Estimates, from a fitted model

For each compound: ML-estimated specific resistance [μΩ cm]; ML-estimated volume per atom [Å³]; ML-estimated α_L [10⁻⁶/K]; ML-estimated polycrystalline bulk modulus [GPa]; ML-estimated Debye temperature [kelvin]
Tl(MoS)2 is 120 20.8 17 51 212
Mo2PSe2 is 150 18.27 10 65 276
GdNi10Al12 is 30 13.68 11 142 501
Ta2.91Sb1.09 is 100 18.40 7.5 185 273
Ho(Sb3Ru)4 is 320 23.2 10 102 263
Mg0.1Al0.9B2 [P6/mmm] is 6.1 8.72 9 173 931
Ta6P4C7Sn3 is 80 14.03 6.8 172 355
MnPd2Si is 37 14.19 14 152 263